Learned estimates of DFT results for materials that may not exist (not first-principles results)

Crystal & Functional & Remark & Work of separation [J/m²] \\
\hline
Ga(010) bonded to HfO2(101) (tetragonal zirconia structure) & ML-r2SCAN+rVV10 & this method failed a lab check & 0.7 \\
K(110) bonded to TiSi2(111) (C49 structure) & ML-r2SCAN+rVV10 & this method failed a lab check & 1.0 \\
Mg(0001) bonded to TiSi2(111) (C54 structure) & ML-r2SCAN+rVV10 & this method failed a lab check & 1.6 \\
Bi(0001) bonded to Al2SiO5(101) (andalusite type) & ML-r2SCAN+rVV10 & this method failed a lab check & 0.3 \\
Pt(111) bonded to Ta2C(0001) (anti-CdI2 type) & ML-r2SCAN+rVV10 & this method failed a lab check & 6.1 \\
Cr(110) bonded to Mo-terminated Mo3Si(001) (A15 type) & ML-r2SCAN+rVV10 & this method failed a lab check & 4.0 \\
Ga(010) bonded to Al-terminated Ti2AlN(0001) (211 MAX type) & ML-r2SCAN+rVV10 & this method failed a lab check & 2.1 \\
Al(111) bonded to Ti2N(101) (anti-rutile type) & ML-r2SCAN+rVV10 & this method failed a lab check & 2.8 \\